Crystal	Space group	Functional	n_max − n_min
SrAu₂Te₂	I4₁/amd, #141	ML-r²SCAN and r²SCAN+rVV10	0.180
SbScO₃	R3c, #161	ML-r²SCANh, of the electrons alone, at long wavelengths	0.068
Ba₇HfZr₆O₂₁	R3, #146	ML-r²SCAN, of the electrons alone, at long wavelengths	0.019
Sr₂PGaS₅	Cmc2₁, #36	ML-HSE	0.287
Mg₄BeZr₁₀O₂₅	Ccc2, #37	ML-r²SCAN, of the electrons alone, at long wavelengths	0.046
MnPdO4	C2/m	ML-HSE06, on the structure from r²SCAN, of the electrons alone, at long wavelengths	1.247
CoMnAl₂O₆	R3, #146	ML-r²SCAN+U and HSE06	0.031
CaTe₂N₂	R3̄m, #166	ML-HSE	1.027